Estimates for ideal, clean interfaces

ML-estimated r2SCAN+rVV10 gives the Ho (10-10) (P6<sub>3</sub>/mmc)/CsCl (100) (Pm-3m) interface (remark: this method failed a lab check: work of separation) a W<sub>sep</sub> of 0.49 J/m².

ML-estimated r2SCAN+rVV10 gives the YPt<sub>3</sub> (110) (Pm-3m)/ZrOS (110) (P2<sub>1</sub>3) interface (remark: this method failed a lab check: work of separation) a W<sub>sep</sub> of 2.18 J/m².

ML-estimated r2SCAN+rVV10 predicts that the MgAg (110) (Pm-3m)/BaBr<sub>2</sub> (001) (Pnma) interface (remark: this method failed a lab check: work of separation) has a W<sub>sep</sub> of 0.42 J/m².

ML-estimated r2SCAN+rVV10 gives Mo(110) on NiGe(011) (MnP structure) (remark: this method has passed no lab check, and failed one on pairs that react) a W<sub>sep</sub> of 3.43 J/m².

ML-estimated r2SCAN+rVV10 predicts that the Ni (100) (Fm-3m)/Ba<sub>3</sub>W<sub>2</sub>O<sub>9</sub> (01-12) (R-3c) interface (remark: this method failed a lab check: work of separation) has a W<sub>sep</sub> of 0.95 J/m².

ML-estimated r2SCAN+rVV10 gives the KNdS<sub>2</sub> (0001) (R-3m)/WS<sub>2</sub> (0001) (P6<sub>3</sub>/mmc) interface a W<sub>sep</sub> of 0.23 J/m².

ML-estimated r2SCAN+rVV10 predicts that the Ta<sub>2</sub>Se (001) (P4/nmm)/Ti (0001) (P6<sub>3</sub>/mmc) interface has a W<sub>sep</sub> of 2.05 J/m².

ML-estimated r2SCAN+rVV10 predicts that the LaCuOSe (102) (P4/nmm)/ThOS (001) (P4/nmm) interface has a W<sub>sep</sub> of 1.01 J/m².

ML-estimated r2SCAN+rVV10 predicts that the CrB (021) (Cmcm)/MnAl (001) (P4/mmm) interface has a W<sub>sep</sub> of 6.38 J/m².

ML-estimated r2SCAN+rVV10 predicts that the TaP (101) (I4<sub>1</sub>md)/SrBi<sub>2</sub>O<sub>4</sub> (100) (C2/m) interface (remark: this method failed a lab check: work of separation) has a W<sub>sep</sub> of 0.96 J/m².

ML-estimated r2SCAN+rVV10 gives the Na (110) (Im-3m)/Cs<sub>2</sub>SnCl<sub>6</sub> (110) (Fm-3m) interface (remark: this method failed a lab check: work of separation) a W<sub>sep</sub> of 1.16 J/m².

ML-estimated r2SCAN+rVV10 gives the CdTe (100) (F-43m)/MgF<sub>2</sub> (100) (P4<sub>2</sub>/mnm) interface a W<sub>sep</sub> of 0.33 J/m².

ML-estimated r2SCAN+rVV10 predicts that the Mo<sub>3</sub>Ge (111) (Pm-3n)/PtGe (011) (Pnma) interface has a W<sub>sep</sub> of 3.58 J/m².

ML-estimated r2SCAN+rVV10 gives I4/mcm Ta2Si(101) on Fm-3m HoN(100) (remark: this method failed a lab check: work of separation) a W<sub>sep</sub> of 2.6 J/m².

ML-estimated r2SCAN+rVV10 gives Pm-3m BaMoO3(100) on Pbam PbZrO3(001) (remark: this method failed a lab check: work of separation) a W<sub>sep</sub> of 2.48 J/m².

ML-estimated r2SCAN+rVV10 predicts that the Pt<sub>2</sub>Si<sub>3</sub> (0001) (P6<sub>3</sub>/mmc)/CoB (001) (Pnma) interface has a W<sub>sep</sub> of 3.47 J/m².